Surrogate-model predictions

MgAu(111) [Pm-3m]/HfC(100) [Fm-3m] interface
functional: ML-r2SCAN+rVV10
W_sep: 1.8 J/m²

KGa3(112) [I-4m2]/BaZnO2(01-12) [P3121] interface
functional: ML-r2SCAN+rVV10
W_sep: 0.9 J/m²

BP(100) [F-43m]/LiF(100) [Fm-3m] interface
functional: ML-r2SCAN+rVV10
W_sep: 0.3 J/m²

NbN(100) [Fm-3m]/WP2(021) [Cmc21] interface
functional: ML-r2SCAN+rVV10
W_sep: 1.9 J/m²

Cu2CdSnTe4(101) [I-42m]/TbPO4(100) [I41/amd] interface
functional: ML-r2SCAN+rVV10
W_sep: 0.4 J/m²

V3Sn(110) [Pm-3n]/LaMg(111) [Pm-3m] interface
functional: ML-r2SCAN+rVV10
W_sep: 3 J/m²

I41md NbAs(001) on I4/mmm NbGa3(001)
functional: ML-r2SCAN+rVV10
W_sep: 4.1 J/m²

Cu3Au(100) [Pm-3m]/Sn(100) [I41/amd] interface
functional: ML-r2SCAN+rVV10
W_sep: 2.2 J/m²